Machine-learning estimates for known or invented materials (not simulated directly):

Re<sub>3</sub>Si<sub>9</sub>HgP<sub>11</sub> (R3m), temperature: 300 by ML-DFT-r2SCAN → mean κ<sub>lat</sub> at 300 K with no phonon–isotope scattering (r2SCAN phonon BTE) 12 W m-1 K-1
Zn<sub>0.5625</sub>Cd<sub>0.4375</sub>S<sub>0.6875</sub>Se<sub>0.3125</sub>–In<sub>0.3125</sub>Al<sub>0.6875</sub>As<sub>0.125</sub>P<sub>0.875</sub> heterointerface on a (001) GaAs substrate by ML-HSE06 + spin-orbit coupling (remark: this method failed a lab check) → barrier height for holes going from Zn<sub>0.5625</sub>Cd<sub>0.4375</sub>S<sub>0.6875</sub>Se<sub>0.3125</sub> to In<sub>0.3125</sub>Al<sub>0.6875</sub>As<sub>0.125</sub>P<sub>0.875</sub> -0.6 eV